ML-r²SCAN predicts that the (100) surface of La2ScPa3Pb3O6 (space group I4mm) has a r²SCAN adsorption energy of OOH of 1.73 eV.
ML-r2SCAN+rVV10 with HSE06 band edges gives the orthorhombic perovskite BaTiO<sub>3</sub>(010)/anosovite-type Ta<sub>3</sub>N<sub>5</sub>(110) heterojunction, lattice match 2 a VBO (BaTiO<sub>3</sub> − Ta<sub>3</sub>N<sub>5</sub>) of -2.20 eV.
ML-r²SCAN gives TaZn/a-HfO<sub>2</sub> (remark: a learned potential made the glass; this method failed a lab check) a metal gate effective work function of 3.80 eV.
ML-r2SCAN+rVV10 gives bilayer PtNiTe4 (remark: this method failed a lab check) a work of adhesion of 0.573 J/m^2.
ML-r2SCAN+U+rVV10 gives Mg3MnBr8 (space group R-3m) an electron effective mass m* of 1.66 mₑ.
ML-r2SCAN+rVV10 gives La<sub>6</sub>PtAs<sub>2</sub>S<sub>3</sub> (space group C2/m, monoclinic) a plasma energy ħω_p of 2.24 eV.
ML-HSE predicts that ZnInAlO<sub>2</sub>S<sub>2</sub> (space group P1, triclinic) has an optical dielectric constant of 4.32.
ML-r²SCAN gives Sc<sub>9</sub>Ti<sub>3</sub>Al<sub>3</sub>Fe<sub>9</sub>Co<sub>4</sub>Ge<sub>8</sub> (space group Pm, monoclinic) a shear modulus G of 68 GPa.
ML-r2SCAN+rVV10 predicts that Ca<sub>16</sub>Te<sub>4</sub>Se<sub>3</sub>S<sub>9</sub> (space group R-3c, rhombohedral) has a hole effective mass of 0.67 mₑ.
ML-r²SCAN gives Ti<sub>3</sub>W<sub>2</sub>B<sub>4</sub>C<sub>4</sub> (space group R-3m, rhombohedral) a shear modulus G of 236 GPa.
ML-HSE predicts that a C<sub>P</sub> center in CdSnSbP (space group Cc, monoclinic) (remark: further charges may be stable) has an acceptor ionization energy (0/-1) of 0.01 eV.
ML-r2SCAN with HSE06 band edges predicts that Cs on Al's site in CsAlW2O8 (space group R-3m) (in the growth that favours it most) (remark: further charges may be stable) has a defect formation energy at mid-gap of 3.77 eV.
ML-r²SCAN gives FeGa2S4 (space group I-42m) (remark: without LO-TO splitting) a highest optical phonon frequency at Γ of 368 cm⁻¹.
ML-r2SCAN+rVV10 predicts that amorphous 84.4SiO2-11.5TiO2-4.2B2O3 (mol%) (remark: a learned potential made the glass) has a per-atom formation energy of -2.97 eV/atom.
ML-r2SCAN+rVV10 predicts that the Ga–N exchange defect in GaN (space group F-43m, cubic) (charge: 0) has a formation energy of a close antisite pair of 13.96 eV.
ML-r2SCAN+U gives the (110) surface of CuSiAl<sub>2</sub>O<sub>6</sub> (space group P-1, triclinic) a valence band maximum below the vacuum level of 6.99 eV.